compound	space group	system	theory	remark	(-/0) CTL above the VBM [eV]
BCu₂GaS₄	I4̄, No. 82	Ni atom occupying a Cu lattice site (Ni_Cu)	ML-HSE06	further charges may be stable	2.3
Ag₂AlSe₄Tl	I4̄, No. 82	Ag vacancy (V_Ag)	ML-DD-RSH-CAM	further charges may be stable	0.0
MgGa₂O₄ (magnesium gallium oxide)	Fd3̄m, No. 227	Ni atom occupying a Mg lattice site (Ni_Mg)	ML-r2SCAN with HSE06 band edges	further charges may be stable	5.1
Na₂W₂O₇ (disodium ditungstate)	Pnma, No. 62	Y atom occupying a W lattice site (Y_W)	ML-PBE0	further charges may be stable	2.0
InSb	P63mc	N on Sb's site	ML-r2SCAN+rVV10 with HSE06 band edges	further charges may be stable	0.6
Sr3As14	P21/c	As vacancy	ML-r2SCAN+rVV10 with HSE06 band edges	further charges may be stable	1.0
BeHg₂Te₃	Cmc2₁, No. 36	Fe atom occupying a Be lattice site (Fe_Be)	ML-HSE06	further charges may be stable	1.1
C₃Sc₄	I4̄3d, No. 220	Al atom occupying a C lattice site (Al_C)	ML-r2SCAN with HSE06 band edges	further charges may be stable	0.2